ML-r2SCAN+rVV10 gives C12H13NO5 (P-1) a hole effective mass m$_p$* of 9.4 m₀.

ML-r2SCAN+rVV10 gives Ag$_2$CaSiTe$_2$Se$_2$ (Fmm2, #42) a hole effective mass m$_p$* of 0.47 m₀.

ML-r2SCAN+rVV10 gives Rb3Mg2BrCl6 (I4/mmm) a hole effective mass m$_p$* of 3.3 m₀.

ML-r²SCAN gives Fr$_3$PuCrCl$_7$F$_3$ (Cm, #8) a hole effective mass m$_p$* of 17.4 m₀.

ML-r2SCAN+U gives Ba4MoO6 (C2/c) a hole effective mass m$_p$* of 7.2 m₀.

ML-r²SCAN predicts that Zn$_2$NI (Imm2, #44) has a hole effective mass m$_p$* of 0.70 m₀.

ML-r²SCAN predicts that Zn$_2$CuWO$_6$ (P1, #1) has a hole effective mass m$_p$* of 4.9 m₀.

ML-r²SCAN gives Lu$_2$Mn$_3$O$_6$ (P$\bar{1}$, #2) a hole effective mass m$_p$* of 6.1 m₀.